These calculated values have been blurred a little, so none is exact

Crystal, Space group, System, Method, Remark, Result
BeO, -, "Si_i in charge state +4, wurtzite", approximate r2SCAN, In r2SCAN another form that isn't compact lies up to 0.5 eV below the one that the barrier counts from, hopping barrier for long-range diffusion (within the (0 0 1) plane) 2.68 eV
Cu2O, Pn-3m, "interstitial Ni diffusion, cuprite, charge +1, unpaired electrons: 1", approximate HSE06, -, kinetic barrier to long-range diffusion (in all three dimensions) 0.26 eV
TiO2, I41/amd, "As(i)^+5, anatase", approximate r2SCAN, -, migration barrier (in all three dimensions) 1.71 eV
ZnS, F-43m, "mobile interstitial Pt in the 0 charge state, zinc-blende", approximate r2SCAN, -, kinetic barrier to long-range diffusion (in all three dimensions) 0.73 eV
GaP, F-43m, "Ru migration by the interstitial mechanism, zinc-blende, charge +2", approximate HSE06, "At the highest saddle the closed shell isn't the lowest electronic state; If the spin changes on the way, to 2 unpaired electrons, the barrier in r2SCAN in the smaller cell could be as low as 1.57 eV", hopping barrier for long-range diffusion (in all three dimensions) 2.42 eV
θ-Al2O3, -, "diffusing Ru interstitials with charge +1, unpaired electrons: 1", approximate r2SCAN, -, migration energy (along [0 1 0]) 0.64 eV
HfO2, -, "F_i carrying total charge +1, monoclinic", approximate HSE06, "The r2SCAN search in 96 sites also met a path whose top is at only about 1.8 eV; At the highest saddle the closed shell isn't the lowest electronic state; If the spin changes on the way, to 2 unpaired electrons, the barrier in r2SCAN could be as low as 1.86 eV; If the spin changes on the way, to 2 unpaired electrons, the barrier in HSE06 could be as low as 2.31 eV", activation energy for migration (within the (1 0 0) plane) 3.12 eV
InGaZnO4, -, "interstitially diffusing Fe carrying total charge +3, ordered crystalline, unpaired electrons: 5", approximate r2SCAN, -, rate-limiting migration barrier (along [0 1 0]) 1.09 eV